Mn3FeIr2 [Cmmm] by ML-r2SCAN => G 105 GPa
RbLaZnSe3 [Cmcm, #63] by ML-r2SCAN+rVV10 => bulk modulus K 25.0 GPa
CsSO3I [R-3m] by ML-HSE06 => estimated E_g 4.59 eV
Pd2P2O7 (10-1) [C2/c, #15] by ML-r2SCAN+U+rVV10 => E_vac − E_VBM 7.10 eV
CdGa2Te4 [I-4, #82] by ML-HSEsol (remark: without LO-TO splitting) => highest-frequency Γ mode without LO–TO splitting 217 cm^-1
RbHf2(AsO4)3 [R-3c, #167], neutral missing arsenic atom, arsenic chemical potential at its upper limit by ML-r2SCAN => defect formation energy 9.67 eV
Rh(111) on ZrSiO4(100) (zircon structure) by ML-r2SCAN+rVV10 (remark: this method failed a lab check) => work of separation 1.10 J/m²
amorphous Al80Li14Sr6 oxide by ML-r2SCAN with HSE06's shift (remark: a learned potential made the glass; this method failed a lab check) => estimated optical band gap (Tauc) 5.52 eV
interface of SiGe (90.625% Ge) with Ag0.9375Ge0.0625 (substrate: Ge(110)) by ML-HSE06 with spin–orbit coupling (remark: this method failed a lab check) => hole barrier from Si0.09375Ge0.90625 into Ag0.9375Ge0.0625 0.52 eV
Gd2TiO5 [Pnma], Nb on Ti's site by ML-HSE06 (remark: further charges may be stable) => charge-state transition level (+/0) referenced to the VBM 4.15 eV
SnSe(010) [Cmcm] with a SrHfO3(010) [Pnma] overlayer by ML-r2SCAN+rVV10 (remark: this method failed a lab check) => work of separation 0.74 J/m²
Ra2LaAsO6 (311) [Fm-3m, #225], from the bulk band edges by ML-HSE06 => E_vac − E_VBM 5.38 eV